These calculated values have been blurred a little, so none is exact.

Modelling Se_N at the Al0.25Ga0.75N/GaN(0001) interface (2.85×10¹⁴ per cm²) with approximate r²SCAN, one finds that the segregation energy (from the interior of Al0.25Ga0.75N) is -0.1 eV.
Checked the approximate r²SCAN segregation energy (from the interior of Si0.5Ge0.5) for carbon replacing germanium or silicon at the interface of Si0.5Ge0.5 grown on (001)-oriented germanium (1.55×10¹⁴ per cm²) (remark: the alloy is an ordered stand-in) and got -0.1 eV.
Method: approximate HSE; property: segregation energy (from the interior of Si0.5Ge0.5); structure: F as an interstitial at the interface of Si0.5Ge0.5 on Ge(001) (1.55×10¹⁴ per cm²) (remark: the alloy is an ordered stand-in); value: about -0.12 eV.
The segregation energy (from the interior of Si0.25Ge0.75) obtained with approximate HSE for substitutional Zn on Ge or Si sites at the Ge/Si0.25Ge0.75(001) interface (1.59×10¹⁴ per cm²) (remark: the alloy is an ordered stand-in) is -0.1 eV.
For interstitial F at the In0.25Ga0.75As/GaAs(001) interface (0.78×10¹⁴ per cm²), the segregation energy (from the interior of In0.25Ga0.75As) at the approximate r²SCAN level of theory is 0.08 eV.
In this work, the segregation energy (from the interior of GaN) for Sn_Al or Sn_Ga at the Al0.25Ga0.75N/GaN(0001) interface (2.85×10¹⁴ per cm²) at the approximate HSE level is 0.0 eV.
The approximate r²SCAN segregation energy (from the interior of Si) for the Li interstitial at the interface between Si0.5Ge0.5 and the Si(001) substrate (1.69×10¹⁴ per cm²) (remark: the alloy is an ordered stand-in) is 0.02 eV.
The approximate r²SCAN result for the segregation energy (from the interior of Si) of Be_Ge or Be_Si at the Ge/Si(001) interface (0.84×10¹⁴ per cm²) is -1.14 eV.
For reference, the approximate r²SCAN segregation energy (from the interior of Si0.75Ge0.25) for Bi in place of Ge or Si at the interface of Si0.75Ge0.25 on Si(110) (0.6×10¹⁴ per cm²) (remark: the alloy is an ordered stand-in) is about 0.0 eV.
Approximate r²SCAN puts the segregation energy (from the interior of GaAs) for Cu as an interstitial at the interface of GaAs on Ge(110) (1.46×10¹⁴ per cm²) (remark: another sort of site lies lower) at about -0.24 eV.
For reference, the approximate r²SCAN segregation energy (from the interior of AlN) for B_Al or B_Ga at the AlN/GaN(0001) interface (2.85×10¹⁴ per cm²) is about -0.14 eV.
System: Pb_Ge or Pb_Si at the Ge/Si(110) interface (0.8×10¹⁴ per cm²); functional: approximate r²SCAN; segregation energy (from the interior of Ge): about 0.01 eV.
With exchange and correlation described by approximate r²SCAN, the segregation energy (from the interior of Si0.75Ge0.25) for the Si/Si0.75Ge0.25(001) heterostructure with Tl replacing an interfacial Ge or Si atom (0.83×10¹⁴ per cm²) (remark: the alloy is an ordered stand-in) is 0.04 eV.
The approximate r²SCAN functional places the segregation energy (from the interior of GaAs) for Mg_Al or Mg_Ga at the Al0.25Ga0.75As/GaAs(001) interface (1.56×10¹⁴ per cm²) at about -0.04 eV.
The short answer is that the approximate HSE segregation energy (from the interior of Si) for the Cu interstitial at the interface between Si0.75Ge0.25 and the Si(001) substrate (1.69×10¹⁴ per cm²) (remark: the alloy is an ordered stand-in) is about 0.05 eV.
When the H interstitial at the interface between Si0.5Ge0.5 and the Si(001) substrate (1.69×10¹⁴ per cm²) (remark: the alloy is an ordered stand-in) is treated with approximate HSE, the segregation energy (from the interior of Si) is about 0.0 eV.
Based on approximate r²SCAN, the segregation energy (from the interior of Si) for Te in place of Ge or Si at the interface of Si0.5Ge0.5 on Si(111) (0.65×10¹⁴ per cm²) (remark: the alloy is an ordered stand-in) is estimated at about 0.02 eV.
